{"compound": "CsSn", "space_group": "P212121", "method": "ML-r2SCAN+rVV10", "cohesion energy [eV atom⁻¹]": 2.52}
{"compound": "trigonal Ir3MgB6C6", "space_group": "P312", "method": "ML-r2SCAN", "cohesion energy [eV atom⁻¹]": 6.76}
{"compound": "ZrSiAs", "space_group": "P4/nmm", "method": "ML-r2SCAN", "cohesion energy [eV atom⁻¹]": 5.23}
{"compound": "orthorhombic K2Na3C3", "space_group": "Cmce", "method": "ML-r2SCAN", "cohesion energy [eV atom⁻¹]": 3.27}
{"compound": "tetragonal Y2CaPd4Al3", "space_group": "P-4m2", "method": "ML-r2SCAN", "cohesion energy [eV atom⁻¹]": 4.55}
{"compound": "orthorhombic KTl3F4", "space_group": "Cmmm", "method": "ML-r2SCAN+rVV10", "cohesion energy [eV atom⁻¹]": 3.54}
{"compound": "monoclinic N15H16O2", "space_group": "P21", "method": "ML-r2SCAN+rVV10", "cohesion energy [eV atom⁻¹]": 3.70}
{"compound": "Zn2Ga4Cr3Te12", "space_group": "C2/m", "method": "ML-r2SCAN+rVV10", "cohesion energy [eV atom⁻¹]": 3.10}
{"compound": "orthorhombic CaTiSbOs3O12", "space_group": "Cmmm", "method": "ML-r2SCAN", "cohesion energy [eV atom⁻¹]": 5.53}
{"compound": "trigonal Sc5Cd5Hg5Ir8Pd12", "space_group": "P3m1", "method": "ML-r2SCAN", "cohesion energy [eV atom⁻¹]": 4.28}
{"compound": "ThZn2CN4", "space_group": "R-3m", "method": "ML-r2SCAN+rVV10", "cohesion energy [eV atom⁻¹]": 5.30}
{"compound": "triclinic MgGaF5", "space_group": "P-1", "method": "ML-r2SCAN", "cohesion energy [eV atom⁻¹]": 4.55}